Estimates, from a fitted model

ML-estimated Debye temperature [K]:
HoSn6Zr6, 319
Ba0.36Sr0.64Pb3, 131
HfTbTa, 191
Ag2SiZnSe4, 204
Tl6Y, 109
Cd2Te7Os2 (Fd-3m), 191
Pd2Sc, 289
Na0.2Ca0.8Ga3Mo4O12, 524
In3S4Tb, 224
B2Ni3Tb (C2/m), 490
Mn1.21Ta0.94Ir5Si2, 269
K3MnN6Sn6, 277
AgAs2I3Se2, 135
Nb5NiSn2 (I4/mcm), 334
C2Ir2Sr, 294
B3Ir, 489
Eu0.8Sr2.2Sc0.4975Bi1.4925Se0.01, 171
BaZn1.8Fe0.2As2, 255
ScVPd, 309
Al2Ge6O18Zn3, 500
AgP2Se2Tl3, 157
B12W, 925
Ti0.974Sc0.0918Zr0.0102Al0.924, 525
LaFe3.76Cu0.24Sb12 (Im-3), 303